None of the values below was calculated or measured; each is a machine-learned estimate of what the named method would yield. Some random noise has been added.

The value we adopt for the estimated r2SCAN+rVV10 relaxed work of separation (impurity left on the energetically preferred surface) of Bi(0001) on W-ended W2B(001) (CuAl2 structure) with 8.1e14 atoms/cm² of H trapped beneath the film (remark: this method has passed no lab check, and failed one on pairs that react) is 2.0 J/m2.
With the estimated r2SCAN functional, the impurity-modified work of separation for Co(0001)/wolframite-type MgWO4(010) with a sheet density of 1.5e15 Cl atoms per cm² between film and substrate (remark: not checked against measurements) works out to about 0.27 J/m².
For reference, the estimated r2SCAN interfacial work of separation (both surfaces relaxed, impurity retained by the one that binds it more strongly) for an overlayer of NiAl(110) on HfN(001) (rock salt structure) with N at 6.5 atoms per nm² at the buried interface (remark: not checked against measurements) is 2.4 J/m².
At the estimated r2SCAN level, the work of separation (relaxed separated slabs minus the joined interface, per unit area, with the impurity on its preferred side) for Sn(100) bonded to caesium chloride-type RuSi(110) with Cr at 10.5 atoms per nm² in between (remark: not checked against measurements) is about 2.8 J/m².
The work of adhesion (energy per area to part the interface into relaxed surfaces, leaving the impurity where the energy is lower) for Al(111) in contact with β-silicon nitride-type Si3N4(10-10) across an interface containing 3/4 ML of F (remark: this method failed its lab check), according to estimated r2SCAN+rVV10, is 3.2 J/m2.
